# Surrogate-model predictions (not calculations)

We ran ML-r2SCAN+rVV10 on the (211) surface of Ca3MgO (space group Pm-3m) and found that its E$_{surf}$ is 0.8 J/m2.
When a (110) slab of tetragonal Zr$_{4}$CuGa intermetallic (space group P4/mcc, no. 124) is calculated with ML-r2SCAN meta-GGA, the E$_{surf}$ is 1.9 J/m2.
When the (0001) surface of NbNiRhZn (space group R-3m) is calculated with ML-r2SCAN meta-GGA, the E$_{surf}$ is 1.7 J/m2.
We ran ML-r2SCAN meta-GGA on a (010) slab of orthorhombic PdCu$_{8}$Sn$_{3}$ intermetallic (space group Cmcm, no. 63) and found that its E$_{surf}$ is 1.0 J/m2.
When a (311) slab of monoclinic niobium carbide (Nb$_{3}$C$_{2}$) (space group C2/m, no. 12) is calculated with ML-r2SCAN meta-GGA, the E$_{surf}$ is 2.2 J/m2.
We ran ML-r2SCAN meta-GGA on a (010) slab of orthorhombic tungsten arsenide (W$_{5}$As$_{4}$) (space group Pnma, no. 62) and found that its E$_{surf}$ is 1.2 J/m2.
When a (11$\bar{2}$3) slab of rhombohedral Ta$_{4}$Mn$_{6}$Fe$_{3}$Co$_{4}$Ge$_{4}$ (space group R$\bar{3}$m, no. 166) is calculated with ML-r2SCAN meta-GGA, the E$_{surf}$ is 2.3 J/m2.
When a (023) slab of monoclinic ruthenium niobium oxide (RuNbO$_{4}$) (space group C2/m, no. 12) is calculated with ML-r2SCAN meta-GGA, the E$_{surf}$ is 1.1 J/m2.
When Ag₂CdGeSeS₃(001) surface (space group Cm, monoclinic) is calculated with ML-r2SCAN+rVV10, the E$_{surf}$ is 0.5 J/m2.
When a (101) slab of tetragonal aluminum bismuth antimonide (Al$_{4}$BiSb$_{3}$) (space group I$\bar{4}$2m, no. 121) is calculated with ML-r2SCAN meta-GGA, the E$_{surf}$ is 0.8 J/m2.
When a (10$\bar{1}$7) slab of rhombohedral TlPb$_{6}$BiNiSi$_{6}$O$_{21}$ (space group R$\bar{3}$, no. 148) is calculated with ML-r2SCAN meta-GGA, the E$_{surf}$ is 0.5 J/m2.
We ran ML-r2SCAN meta-GGA on the (110) surface of Mg8ZrTi3Cu4 (space group C2) and found that its E$_{surf}$ is 1.2 J/m2.